Surrogate-model predictions

wurtzite ZnO (P63mc), Ca on Zn's site next to interstitial C
functional: ML-estimated HSE06
binding energy (positive if they attract) (Ca_Zn(0) + C_i(+1) → Ca_Zn–C_i(+1)): 0.23 eV

theta-Al₂O₃ (C2/m), La_Al–Cuᵢ
functional: surrogate HSE06
binding energy (positive if they attract) (La_Al(0) + Cu_i(+1) → La_Al–Cu_i(+1)): 0.31 eV

orthorhombic Si₂N₂O (Cmc2₁), As_O–C_O
functional: estimated HSE06
binding energy (positive if they attract) (Fermi level at the valence band's top): 1.31 eV

monoclinic HfZrO₄ (Pc), Fe_Hf–Ti_Zr, ordered alloy structure
functional: ML-estimated HSE06
binding energy (positive if they attract) (Fe_Hf(+1) + Ti_Zr(+2) → Fe_Hf–Ti_Zr(+3)): -0.02 eV

orthorhombic HfO₂ (Pca2₁), Mg_Hf–Kᵢ
functional: ML-HSE06
binding energy (positive if they attract) (Mg_Hf(0) + K_i(+1) → Mg_Hf–K_i(+1)): 0.83 eV

h-BN (P6₃/mmc), C_B–P_N
functional: ML-predicted HSE06
binding energy (positive if they attract) (C_B(-1) + P_N(0) → C_B–P_N(-1)): 2.73 eV

monoclinic ZrO2 (P21/c), Al on Zr's site next to interstitial Be
functional: ML-HSE06
binding energy (positive if they attract) (Fermi level at the conduction band's bottom): 0.57 eV

zinc-blende SiGe (F-43m), Vac_Si–Cᵢ, ordered alloy structure
functional: ML-predicted HSE06
binding energy (positive if they attract) (v_Si(-1) + C_i(0) → v_Si–C_i(-1)): 2.23 eV

zinc-blende GaAs (F-43m), C_Ga–Zn_Ga
functional: surrogate HSE06
binding energy (positive if they attract) (C_Ga(+1) + Zn_Ga(-1) → C_Ga–Zn_Ga(0)): 0.41 eV

cubic C (Fd-3m), N_C–Beᵢ
functional: surrogate HSE06
binding energy (positive if they attract) (N_C(0) + Be_i(0) → N_C–Be_i(0)): 2.61 eV

2H-WSe₂ (P6₃/mmc), As_Se–C_Se
functional: ML-HSE06
binding energy (positive if they attract) (As_Se(-1) + C_Se(-1) → As_Se–C_Se(-2)): -0.2 eV

2H-MoS₂ (P6₃/mmc), C_S–Zn_Mo
functional: ML-estimated HSE06
binding energy (positive if they attract) (between neutral defects): 1.11 eV

4H-SiC, As_Si–Cuᵢ
functional: ML-HSE06
binding energy (positive if they attract) (between neutral defects): 1.2 eV

wurtzite GaN, Hf_Ga–S_N
functional: ML-estimated HSE06
binding energy (positive if they attract) (between neutral defects): -0.75 eV

monoclinic Ga₂O₃, Hf_Ga–Re_Ga
functional: estimated HSE06
binding energy (positive if they attract) (Hf_Ga(+1) + Re_Ga(+3) → Hf_Ga–Re_Ga(+4)): -1.07 eV

monoclinic InGaZnO₄ (P2/m), Ag_Zn–Ga_Zn, ordered alloy structure
functional: ML-estimated HSE06
binding energy (positive if they attract) (Ag_Zn(0) + Ga_Zn(+1) → Ag_Zn–Ga_Zn(+1)): 0.12 eV

CuAu-I ordered InGaAs₂, N_As–S_As, ordered alloy structure
functional: estimated HSE06
binding energy (positive if they attract) (Fermi level at the conduction band's bottom): 0.01 eV

wurtzite AlN (P6₃mc), Vac_N–Cᵢ
functional: ML-predicted HSE06
binding energy (positive if they attract) (v_N(+1) + C_i(+2) → v_N–C_i(+3)): 0.96 eV

zinc-blende GaP (F-43m), Mg_Ga–Y_Ga
functional: estimated HSE06
binding energy (positive if they attract) (Mg_Ga(-1) + Y_Ga(0) → Mg_Ga–Y_Ga(-1)): 0 eV

cuprite (Cu₂O), Cl_O–Cl_O
functional: surrogate HSE06
binding energy (positive if they attract) (Fermi level at the conduction band's bottom): -0.42 eV

wurtzite BeO (P63mc), As on O's site next to interstitial Co
functional: surrogate HSE06
binding energy (positive if they attract) (As_O(-1) + Co_i(+1) → As_O–Co_i(0)): 1.62 eV

cubic zinc sulfide, substitutional B impurity at the Zn site complexed with a substitutional Ca impurity at the Zn site
functional: ML-predicted HSE06
binding energy (positive if they attract) (between neutral defects): 0.34 eV

alpha-quartz SiO2 (P3221), N on O's site next to interstitial Be
functional: surrogate HSE06
binding energy (positive if they attract) (Fermi level at the valence band's top): -0.69 eV

hexagonal La2O3 (P-3m1), Mn on La's site next to a vacancy of O
functional: ML-predicted HSE06
binding energy (positive if they attract) (between neutral defects): 2.48 eV

diamond-cubic Ge (Fd-3m), N on Ge's site next to interstitial K
functional: surrogate HSE06
binding energy (positive if they attract) (N_Ge(-1) + K_i(+1) → N_Ge–K_i(0)): 1.01 eV

beta-Si₃N₄ (P6₃/m), Ba_Si–I_N
functional: ML-estimated HSE06
binding energy (positive if they attract) (Ba_Si(0) + I_N(+2) → Ba_Si–I_N(+2)): 2.04 eV

diamond cubic Si (Fd-3m), Ge_Si–Vac_Si
functional: ML-HSE06
binding energy (positive if they attract) (between neutral defects): 0.43 eV

α-SnO (P4/nmm), S_O–Hᵢ
functional: ML-HSE06
binding energy (positive if they attract) (S_O(0) + H_i(+1) → S_O–H_i(+1)): 0.15 eV

rock-salt MgO, Be_Mg–Zn_Mg
functional: ML-estimated HSE06
binding energy (positive if they attract) (Be_Mg(0) + Zn_Mg(+1) → Be_Mg–Zn_Mg(+1)): 0.42 eV

HfSiO4 (I41/amd), Al on Hf's site next to Si on Hf's site
functional: estimated HSE06
binding energy (positive if they attract) (Fermi level at the valence band's top): 0.36 eV

rutile TiO2 (P42/mnm), Al on Ti's site next to interstitial Li
functional: surrogate HSE06
binding energy (positive if they attract) (Al_Ti(0) + Li_i(+1) → Al_Ti–Li_i(+1)): 0.18 eV

zinc-blende GaSb (F-43m), Ga on Sb's site next to interstitial Cr
functional: surrogate HSE06
binding energy (positive if they attract) (between neutral defects): 1.68 eV